Machine-learning estimates, not calculations

According to ML-estimated HSE06, one W atom in place of a host Hf atom with the Li_i defect as its nearest neighbour in o-HfO2 [Pca21] has a Fermi-level-dependent binding energy at mid-gap of 0.12 eV.